Crystal  Space group  Case  Functional  Remark  Result
orthorhombic Ag₃Sn  Cmcm  (001) facet  ML-r²SCAN  -  vacuum work function 4.39 eV
Fm-3m NaCl(100) on Immm Rb2PtS2(001), fit 3  -  -  ML-r2SCAN+rVV10  this method failed a lab check  separation work 0.23 J/m²
interface between Ba (110) and K-terminated cubic perovskite-structured KMgF₃ (001)  -  -  ML-r2SCAN+rVV10 with HSE06 band edges  -  φ_Bn 1.89 eV
GaP covered by a-Nb₂Si₂O₉  -  -  ML-r2SCAN with hybrid band edges  a learned potential made the glass; this method failed a lab check  CBO (insulator relative to the semiconductor) 0.65 eV